{"compound": "Ca2HfO4", "space_group": "Pnma", "method": "ML-r2SCAN meta-GGA", "polaron binding energy for electrons [meV]": 145}
{"compound": "IrSi3As2", "space_group": "C2/c", "method": "ML-r2SCAN meta-GGA", "max. polar LO freq. [1/cm]": 482}